Machine-learning estimates, not calculations

Within estimated HSE06, S on O's site next to a vacancy of Zr in monoclinic ZrO2 (P21/c) is found to have a pairing energy for (S_O–V_Zr)′′ from S_O× + V_Zr′′ (isolated defects minus complex) of 4.08 eV.
Mn replacing B next to Sr replacing B in zinc-blende boron nitride was studied in ML-predicted HSE06, where its pairing energy for (Mn_B–Sr_B)• from Mn_B• + Sr_B× (isolated defects minus complex) equals 1.58 eV.
An O antisite on the Hf site next to interstitial Li in baddeleyite-type hafnia was studied in surrogate HSE06, where its pairing energy for (O_Hf–Liᵢ)••• from O_Hf•• + Liᵢ• (isolated defects minus complex) equals 0.67 eV.
Within ML-predicted HSE06, a substitutional Se impurity next to interstitial Cu in diamond cubic silicon (No. 227) is found to have a pairing energy for (Se_Si–Cuᵢ)× from Se_Si× + Cuᵢ× (isolated defects minus complex) of 0.78 eV.
Within ML-HSE06, Sn replacing Ga next to Y replacing Ga in monoclinic gallium(III) oxide is found to have a pairing energy for neutral pair from neutral constituents (isolated defects minus complex) of -0.03 eV.
Fe replacing Ti next to Y replacing Ti in rutile titania (No. 136) was studied in ML-estimated HSE06 (remark: shallow levels aren't counted), where its (+/0) charge transition level above the VBM equals 0.52 eV.
Within surrogate HSE06, Te replacing F next to interstitial Ni in fluorite calcium fluoride is found to have a pairing energy for (Te_F–Niᵢ)× from Te_F′ + Niᵢ• (isolated defects minus complex) of 1.38 eV.
Within ML-HSE06, B replacing C next to interstitial Cr in 4H-silicon carbide (remark: shallow levels aren't counted) is found to have a (2+/+) charge transition level above the VBM of 0.26 eV.